Estimated by a model fitted to DFT

monoclinic As2Te3 (100)/monoclinic Ba2TiO4 (10-1) interface / estimated r2SCAN+rVV10 / work of separation: 0.44 J/m²
cubic ZrRu (111)/TiSi2 (001) [Fddd] interface / estimated r2SCAN+rVV10 / work of separation: 4.56 J/m²
orthorhombic CaAg (010)/orthorhombic Cr3C2 (001) interface / estimated r2SCAN+rVV10 / work of separation: 2.12 J/m²
Fm-3m ZrB12(110) on Pm-3n W(100) / estimated r2SCAN+rVV10 / work of separation: 5.22 J/m²
CuAu-type NbIr (110)/cubic InSb (110) interface / estimated r2SCAN+rVV10 (remark: this method failed a lab check: work of separation) / work of separation: 2.31 J/m²
fcc Cu (100)/tetragonal Nb4N5 (100) interface / estimated r2SCAN+rVV10 / work of separation: 2.1 J/m²
face-centered cubic Pt (100)/cubic Li2Te (111) interface / estimated r2SCAN+rVV10 (remark: this method failed a lab check: work of separation) / work of separation: 1.52 J/m²
tetragonal CoPt (100)/hexagonal CdS (0001)A interface / estimated r2SCAN+rVV10 (remark: this method failed a lab check: work of separation) / work of separation: 1.96 J/m²
cubic Mo3Ge (110)/A15 W (110) interface / estimated r2SCAN+rVV10 / work of separation: 6.8 J/m²
F-43m NiMnSb(110) on P63/mmc Ru(0001) / estimated r2SCAN+rVV10 / work of separation: 3.64 J/m²
P63/mcm Sc5Si3(10-10) on P4/mmm MnPd(110) / estimated r2SCAN+rVV10 / work of separation: 3.09 J/m²
Ag (001) on top of Al-terminated Ta2AlC (0001) (211 MAX type) / estimated r2SCAN+rVV10 (remark: this method has passed no lab check, and failed one on pairs that react) / work of separation: 2.68 J/m²
hexagonal SrPd5 (11-21)/orthorhombic CaTi2O4 (010) interface / estimated r2SCAN+rVV10 / work of separation: 2.46 J/m²
P42/mnm MoO2(100) on P42/mnm NiF2(110) / estimated r2SCAN+rVV10 (remark: this method failed a lab check: work of separation) / work of separation: 1.19 J/m²
hexagonal Pm (0001)/orthorhombic BaPd (010) interface / estimated r2SCAN+rVV10 / work of separation: 1.32 J/m²
Pm-3m YZn(110) on R-3m RbNdS2(0001) / estimated r2SCAN+rVV10 (remark: this method failed a lab check: work of separation) / work of separation: 0.26 J/m²
hexagonal Mg (10-11)/orthorhombic NiSi (111) interface / estimated r2SCAN+rVV10 / work of separation: 2.95 J/m²
I-42d AgAlTe2(101) on F-43m BeTe(110) / estimated r2SCAN+rVV10 / work of separation: 0.22 J/m²
rhombohedral MoB2 (10-14)/tetragonal YSi2 (101) interface / estimated r2SCAN+rVV10 / work of separation: 2.7 J/m²
tetragonal ZrAl3 (101)/α-NaFeO2-type KBiS2 (10-14) interface / estimated r2SCAN+rVV10 (remark: this method failed a lab check: work of separation) / work of separation: 1.54 J/m²
P-3m1 MgO2H2(0001) on Fdd2 PtF4(100) / estimated r2SCAN+rVV10 / work of separation: 1.04 J/m²
C2/m Pt3Si(11-1) on Pm-3m TaIr3(110) / estimated r2SCAN+rVV10 / work of separation: 4.83 J/m²
Pm-3m Ti3InN(100) on P21/c As2Se3(010) / estimated r2SCAN+rVV10 (remark: this method failed a lab check: work of separation) / work of separation: 2.5 J/m²
B2 TbZn (110)/tetragonal NbRu (111) interface / estimated r2SCAN+rVV10 / work of separation: 3.73 J/m²